Estimated by a model fitted to DFT

According to estimated r2SCAN+rVV10, a film of trigonal TiS2(0001) on antifluorite K2Te(110) has a work of separation per unit area of 0.36 J m⁻².
At the estimated r2SCAN+rVV10 level, a film of cubic LuMg(111) on hexagonal WS2(0001) (remark: this method failed a lab check: work of separation) shows a work of separation per unit area of 1.44 J m⁻².
According to estimated r2SCAN+rVV10, a film of bcc Cs(111) on cubic CuI(111)B (remark: this method failed a lab check: work of separation) has a work of separation per unit area of 0.85 J m⁻².
At the estimated r2SCAN+rVV10 level, Li(110) on TaB(101) (CrB structure) (remark: this method has passed no lab check, and failed one on pairs that react) shows an interface separation energy of 2.26 J m⁻².
According to estimated r2SCAN+rVV10, a film of cubic ZrC(100) on cubic MgAu(100) has a work of separation per unit area of 2.81 J m⁻².
According to estimated r2SCAN+rVV10, R-3m Sb2Te2Se(0001) on Ibam SiS2(100) has a work of separation per unit area of 0.14 J m⁻².
According to estimated r2SCAN+rVV10, a film of L12 ScRh3(111) on fcc Ac(100) has a work of separation per unit area of 3.09 J m⁻².
At the estimated r2SCAN+rVV10 level, Hf(0001)/Zr-terminated SrZrO3(010) (remark: this method failed a lab check: a work of adhesion's change between two substrates) shows an interface separation energy of 2.03 J m⁻².
According to estimated r2SCAN+rVV10, a film of Heusler Co2MnGe(111) on bcc Mo(111) has a work of separation per unit area of 5.27 J m⁻².
At the estimated r2SCAN+rVV10 level, a film of η′-Cu6Sn5(001) on rhombohedral SrCeN2(10-14) (remark: this method failed a lab check: work of separation) shows a work of separation per unit area of 1.51 J m⁻².
According to estimated r2SCAN+rVV10, a film of monoclinic HfTe3(001) on tetragonal Nb5Te4(110) has a work of separation per unit area of 0.41 J m⁻².
At the estimated r2SCAN+rVV10 level, a film of fcc Pt(100) on cubic LaRu2(100) shows a work of separation per unit area of 4.6 J m⁻².